formula; space group; system; functional; result
triclinic Gd2Zr3Nb3Al5O24; P1; (01-2) surface plane, from the bulk band edges; ML-hybrid DFT (HSE06); ionization potential 8.24 eV
orthorhombic PdAuGe; Cmcm; (010) surface plane; an ML model of the study of adsorption in HSE06+D4 (starting from r2SCAN's structures); adsorption energy E_ads of CH3 calculated using HSE06 with the D4 dispersion correction 0.85 eV
ZrN on ZnTe(110); -; -; ML-DFT (r2SCAN); energy per unit interface area 1.27 J/m^2
hexagonal Zn2Cd4Te3SeS2; P6_3mc; -; ML-DFT (r2SCAN); conduction-band effective mass 0.128 m₀